Machine-learning estimates for possibly hypothetical materials (not simulated directly):

At the ML-HSE06 level, substitutional Cl on the Se site in orthorhombic Ba1 Cu1 Se3 Y1 in Cmcm, no. 63 (remark: further charges may be stable) shows a transition level above valence band (+1/0) of 1.74 eV.
At the ML-r2SCAN+rVV10 level, the (101̄1) rhombohedral Ge1 Hf1 O3 surface in R3̄, no. 148 shows an ionization energy of 5.78 eV.
According to ML-RPBE, the (112̄0) rhombohedral Ba1 H2 O1 surface in R3̄m, no. 166 has an adsorption energy of H by RPBE of 0.71 eV.
According to ML-r2SCAN, triclinic B1 Co4 Zr1 in P1̄, no. 2 has a formation energy of -0.24 eV per atom.